Estimates for ideal, clean interfaces

- fcc Co(100)/PdTe(0001) interface: ML-estimated r2SCAN+rVV10 interface separation energy 2.65 J/m2
- P-3m1 SnSe2(0001) on I4/mmm Sr4As2O(001): ML-estimated r2SCAN+rVV10 interface separation energy 0.73 J/m2
- Fm-3m Rh(100) on Fm-3m Co2FeSi(100): ML-estimated r2SCAN+rVV10 interface separation energy 6.27 J/m2
- YbIn(111)/Ti(0001) interface: ML-estimated r2SCAN+rVV10 interface separation energy 2.79 J/m2
- LaTe(100)/Ti₄O₅(001) interface: ML-estimated r2SCAN+rVV10 interface separation energy 1.42 J/m2
- I4/mmm NbGa3(101) on R-3m Sb(0001): ML-estimated r2SCAN+rVV10 interface separation energy 1.12 J/m2
- Fm-3m Na2Se(111) on I41/a BaWO4(001): ML-estimated r2SCAN+rVV10 interface separation energy 0.44 J/m2
- P63/mmc AlTi4N3(0001) on P21/c Ba2TiO4(001): ML-estimated r2SCAN+rVV10 (remark: this method failed a lab check: work of separation) interface separation energy 1.27 J/m2